Estimated by a model fitted to DFT

## c-Si, Cr_i-N_Si complex
ML-estimated HSE06 results
remark: shallow levels aren't counted
donor ionization energy (0/1+): 0.91 eV